Fm-3m VH2(111) on P6/mmm NbAu2(10-11) by ML-r2SCAN+rVV10 (remark: this method failed a lab check) => work of separation per unit area 2.57 J m-2
glassy InAs (atomic ratio In:As = 85:15) by ML-r2SCAN with HSE06's shift (remark: a learned potential made the glass; this method failed a lab check) => predicted Eg (Tauc) 0.67 eV